Compound  Space group  Case  Method  Remark  Result
amorphous Bi63Si37 oxynitride with 9% N  -  -  ML-r2SCAN+rVV10  a learned potential made the glass  formation energy per atom -1.89 eV/atom
Mg15Nb3Si3SnSb3  Pmc21  (010) surface  ML-r2SCAN meta-GGA  -  work function Φ 3.47 eV
CuZn4S4Br  P213  -  ML-r2SCAN meta-GGA  -  modulus of rigidity 27.2 GPa
Ta3N5(001) [Cmcm] with a MoTe2(001) [P21/m] overlayer  -  -  ML-r2SCAN+rVV10 with HSE06 band edges  this method failed a lab check  Ec − EF at the interface 1.77 eV
HgCdS (56.25% Hg)–Cd0.375Mg0.625S0.125Se0.6875Te0.1875 heterointerface on a (001) Zn0.4375Cd0.5625Se substrate  -  -  ML-HSE06 with spin–orbit coupling  this method failed a lab check  band offset CBM(Cd0.375Mg0.625S0.125Se0.6875Te0.1875) − CBM(Hg0.5625Cd0.4375S) 1.30 eV
vanadium monotelluride  P4/nmm, #129  -  ML-r2SCAN+U+rVV10  without LO-TO splitting  highest phonon wavenumber at q = 0 (without LO–TO splitting) 288 cm-1
NH4LiZnBr4  Pna21, #33  C_N, at the allowed chemical potentials that minimize its formation energy  ML-r2SCAN with HSE06 band edges  further charges may be stable  formation energy with the Fermi level at midgap 2.69 eV
Ba6MoO8  Fm-3m, #225  -  ML-DD-r2SCANH with spin-orbit coupling  -  estimated Eg 1.98 eV